Machine-learning estimates, not calculations

formula; symmetry; case; method; remark; result
monoclinic HfO2; P21/c; nearest-neighbour configuration of the K_i defect and a vacant O site; ML-HSE06; shallow levels aren't counted; location of ε(+3/+2) above the valence band edge 3.48 eV
4H-silicon carbide; -; interstitial vanadium atom paired with Mg incorporated on the Si sublattice; ML-predicted hybrid DFT (HSE06); shallow levels aren't counted; E_CBM - E(0/-1) 0.72 eV
monoclinic ZrO2; -; complex of Re on the Zr site and Zn on the Zr site; surrogate HSE06; -; binding energy evaluated at mid-gap 1.11 eV